Estimates for ideal, clean interfaces

film of YB$_{4}$(001) [P4/mbm] on Ba$_{3}$SiO$_{5}$(001) [I4/mcm] / surrogate r²SCAN+rVV10 (remark: this method failed a lab check: work of separation) / work of separation (WoS) 2.22 J m-2
Pm-3m Ti3AlC(100) on I-42d CdGeAs2(100) / surrogate r²SCAN+rVV10 (remark: this method failed a lab check: work of separation) / work of separation (WoS) 3.03 J m-2